ML-r2SCAN+rVV10 predicts that fcc Au(100)/tetragonal TaAs(001) (remark: this method failed a lab check) has an ideal work of separation of 4.05 J/m².